Estimated by a model fitted to DFT

[estimated r2SCAN+rVV10] orthorhombic SrSn (010)/zircon-type zirconium silicate (110) (remark: this method failed a lab check: work of separation): work of separation = 0.91 J m-2
[estimated r2SCAN+rVV10] Fm-3m HfB12(111) on P63/mmc NiSb(0001): work of separation = 4.07 J m-2
[estimated r2SCAN+rVV10] tetragonal ditungsten boride (101)/cubic yttrium dodecaboride (110): work of separation = 4.94 J m-2
[estimated r2SCAN+rVV10] marcasite-type nickel diantimonide (010)/rhombohedral strontium nitride bromide (0001) (remark: this method failed a lab check: work of separation): work of separation = 0.44 J m-2
[estimated r2SCAN+rVV10] cubic niobium carbide (100)/tetragonal lead titanate (100) (remark: this method failed a lab check: work of separation): work of separation = 1.38 J m-2
[estimated r2SCAN+rVV10] trigonal tantalum hemicarbide (0001)/high-temperature hexagonal barium aluminate (0001) (remark: this method failed a lab check: work of separation): work of separation = 2.74 J m-2
[estimated r2SCAN+rVV10] cubic cobalt aluminide (100)/tetragonal molybdenum disilicide (001): work of separation = 5.69 J m-2
[estimated r2SCAN+rVV10] P-6m2 WN(0001) on Pnna SnWO4(010) (remark: this method failed a lab check: work of separation): work of separation = 1.45 J m-2